Throughout this document, values are a machine-learned model's estimates of what the named functional would produce, not calculations or measurements. Some random noise has been added.

With the ML-estimated HSE06 functional, the binding energy for neutral pair from neutral constituents (energy cost of separating the pair) for the complex formed by an interstitial F atom and an interstitial Pt atom (F<sub>i</sub>–Pt<sub>i</sub>) in Si<sub>2</sub>N<sub>2</sub>O (Cmc2<sub>1</sub>, #36) works out to 4.5 eV.
Density functional theory with ML-estimated HSE06 puts the binding energy of the complex (neutral pair from neutral constituents, positive means attraction) for Sb on Zr's site next to Zn on Zr's site in monoclinic ZrO2 (P21/c) at about 4.49 eV.
With exchange and correlation described by ML-estimated HSE06, the neutral binding energy (referenced to the two isolated neutral defects, positive if pairing is favoured) for ML MoSe2 with the Ga-on-Mo substitution sitting right next to the B_Mo substitutional defect is 1.27 eV.
As for interstitial N next to interstitial Ni in ZrSiO4 (I41/amd), the E<sub>bind</sub> for neutral pair from neutral constituents (isolated defects minus complex) with ML-estimated HSE06 comes out at 5.1 eV.
System: the complex formed by a W dopant on a Si site and a H interstitial defect in zircon-type HfSiO4; functional: ML-estimated HSE06; binding energy (neutral defects, energy released on pairing): 5.11 eV.
For reference, the ML-estimated HSE06 binding energy Eb (positive means attraction) for neutral defects for P on As's site next to interstitial Ag in zinc-blende AlAs (F-43m) is about 0.3 eV.
At the ML-estimated HSE06 level, the binding energy for neutral pair from neutral constituents (isolated defects minus complex) for Br on O's site next to Co on La's site in hexagonal La2O3 (P-3m1) is about 1.8 eV.
Q: What is the ML-estimated HSE06 binding energy for neutral defects (positive means attraction) for the rhenium–vacancy complex (Re_Ti–V_O) in tetragonal strontium titanium oxide (I4/mcm, tetragonal)? A: 1.8 eV.
The short answer is that the ML-estimated HSE06 Eb (energy released on pairing) for neutral defects for a chromium–cadmium defect pair (Crᵢ–Cd_{Sc}) in cubic Sc₂O₃ (Ia3̄, No. 206) is 4.65 eV.
Estimated binding energy (positive if they attract) (between neutral defects) for the cobalt-copper pair (Co(Ga)–Cu(i)) in beta-gallia (ML-estimated HSE06): 0.9 eV.
